Approximate values from a learned model (not simulated directly):

[ML-r2SCAN+rVV10 with HSE06 band edges] In2AsP [P-4m2, tetragonal], C substituting for As (remark: further charges may be stable): transition level above valence band (0/-1) = 0.01 eV
[ML-DFT-HSE06] Mg5CdO6 [C2/m, monoclinic], Fe substituting for Mg (remark: further charges may be stable): transition level above valence band (0/-1) = 4.60 eV
[ML-r2SCAN with HSE06 band edges] BaNiCr2O8 [R-3], N on O's site (remark: further charges may be stable): transition level above valence band (0/-1) = 2.18 eV
[ML-DD-RSH-CAM] BaNbO3F [P-1, triclinic], K substituting for Ba (remark: further charges may be stable): transition level above valence band (0/-1) = 2.24 eV
[ML-DFT-HSE06] Ba3Sc4O9 [R-3m, rhombohedral], Mg substituting for Sc (remark: further charges may be stable): transition level above valence band (0/-1) = 0.53 eV
[ML-DFT-HSE06] Nd3FeGaSe7 [P63, hexagonal], Al substituting for Fe (remark: further charges may be stable; 4f levels left out): transition level above valence band (0/-1) = 1.67 eV
[ML-DFT-HSE06] Cu2HgSiTe3S [Cm, monoclinic], N substituting for S (remark: further charges may be stable): transition level above valence band (0/-1) = 0.02 eV
[ML-DD-RSH-CAM] CaHfBeF8 [C2], Be on Hf's site (remark: further charges may be stable): transition level above valence band (0/-1) = 5.04 eV